Surrogate-model predictions

Calculations on a vacancy–K defect pair (Vac<sub>Al</sub>–K<sub>i</sub>) in alpha-Al<sub>2</sub>O<sub>3</sub> (space group R-3c, no. 167) with ML-estimated DFT-HSE06 (remark: shallow levels aren't counted) yield a (2-/-) defect level above the top of the valence band of 1.71 eV.
With surrogate DFT-HSE06, we obtain for C on Ga's site next to Si on Ga's site in β-Ga2O3 (space group C2/m) (remark: shallow levels aren't counted) a (2+/3+) defect level above the top of the valence band of 0.17 eV.
With ML-predicted DFT-HSE06, we obtain for interstitial F next to interstitial N in 4H-SiC (space group P63mc) (remark: shallow levels aren't counted) a (-/0) defect level above the top of the valence band of 2.01 eV.
Calculations on an As–Sc defect pair (AsO–ScHf) in ferroelectric orthorhombic HfO<sub>2</sub> with surrogate DFT-HSE06 (remark: shallow levels aren't counted) yield a (2+/4+) defect level above the top of the valence band of 1.92 eV.